ML-r2SCAN meta-GGA gives Al0.32Bi0.24Ge0.24Zn0.2O1.52 glass (remark: a learned potential made the glass) a static dielectric constant of 12.9.
ML-r2SCAN+rVV10 gives amorphous 61.3Bi2O3·27.4SiO2·11.3ZnO (remark: a learned potential made the glass) a formation energy of -1.66 eV/atom.